Within ML-r2SCAN meta-GGA, CdSb32O47 [P1, no. 1] is found to have a r2SCAN-calculated ε_inf of 5.09.
Zn4Cd2Hg3F18 [C2/c, no. 15] was studied in ML-HSE06 hybrid DFT, where its high-frequency dielectric constant equals 2.62.
Hf3Mn2NiF18 [P21, no. 4] was studied in ML-r2SCAN+U and HSE06, where its high-frequency dielectric constant equals 2.11.
Within ML-r2SCAN meta-GGA, InGe6Bi6PO24 [Ama2, no. 40] is found to have a high-frequency dielectric constant of 4.38.
KTl3Br4 [Cmmm, no. 65] was studied in ML-HSE06 hybrid DFT, where its high-frequency dielectric constant equals 3.98.
RaCaGdCl7 [Pnma, no. 62] was studied in ML-HSE06 hybrid DFT, where its high-frequency dielectric constant equals 3.11.
AgTaWO6 [Ima2, no. 46] was studied in ML-r2SCAN meta-GGA, where its r2SCAN-calculated ε_inf equals 5.26.
Within ML-r2SCAN meta-GGA, SrSiSeO6 [P21] is found to have a r2SCAN-calculated ε_inf of 3.04.